# Machine-learning estimates

With ML-r²SCAN with HSE06 band edges, we obtain for the PtGa₂/c-BN(001) contact (remark: this method failed a lab check) an electron injection barrier of 3.3 eV.
Calculations on PtGe on SiGe(001) with ML-r²SCAN with HSE06 band edges (remark: this method failed a lab check) yield an electron injection barrier of 0.9 eV.
Calculations on the NbRh₃/CdZnTe₂(001) contact with ML-r²SCAN with HSE06 band edges (remark: this method failed a lab check) yield an electron injection barrier of 0.9 eV.
Calculations on the YCu₂/O-terminated diamond(001) contact with ML-r²SCAN with HSE06 band edges (remark: this method failed a lab check) yield an electron injection barrier of 4.2 eV.